Calculated results with some random noise added

Q: What does approximate HSE give for Ga on Al's site next to interstitial N in wurtzite AlN in P63mc?
A: The Eb (energy released on pairing) for Ga_Al^{0} + N_i^{+} -> (Ga_Al–N_i)^{+} is -0.28 eV.

Q: What does approximate HSE give for substitutional aluminum on the germanium site adjacent to substitutional fluorine on the oxygen site in tetragonal GeO2?
A: The Eb (energy released on pairing) for neutral defects is 4.04 eV.

Q: What does approximate HSE give for substitutional carbon on the oxygen site adjacent to a hydrogen interstitial in ordered Hf0.5Zr0.5O2 in Pc, No. 7 (an ordered alloy)?
A: The Eb (energy released on pairing) for C_O^{2+} + H_i^{+} -> (C_O–H_i)^{3+} is 0.7 eV.

Q: What does approximate HSE give for B on Si's site next to vanadium (V, which isn't a vacancy) on Si's site in 4H-SiC in P63mc?
A: The Eb (energy released on pairing) for neutral defects is 1.76 eV.

Q: What does approximate HSE give for Mg on B's site next to a vacancy of N in h-BN in P63/mmc?
A: The Eb (energy released on pairing) for Mg_B^{-} + V_N^{+} -> (Mg_B–V_N)^{0} is 4.72 eV.

Task: estimate the approximate HSE result for substitutional fluorine on the oxygen site adjacent to a nitrogen interstitial in baddeleyite-type HfO2 (remark: F_O–N_i can rearrange into a lower defect; N_i can rearrange into a lower defect).
Answer: Eb (energy released on pairing) for Fermi energy at mid-gap 0.79 eV

Q: What does approximate HSE give for substitutional nitrogen on the oxygen site adjacent to an aluminum-site vacancy in sapphire (Al2O3) (remark: N_O–v_Al can rearrange into a lower defect; N_O(+4) may not be converged; v_Al(+3) can rearrange into a lower defect; the host may rearrange around v_Al(+3); v_Al can rearrange into a lower defect)?
A: The Eb (energy released on pairing) for Fermi energy at the valence band edge is 5 eV.

Task: estimate the approximate HSE result for a substitutional boron impurity adjacent to a fluorine interstitial in Ge.
Answer: Eb (energy released on pairing) for Fermi energy at the valence band edge 0.72 eV